Estimated by a model fitted to DFT

Q: What does ML-predicted r²SCAN+rVV10 give for P63/mmc La(0001) on R-3m CsICl2(01-12) (remark: this method failed a lab check: work of separation)?
A: The W_sep is 2.6 J/m².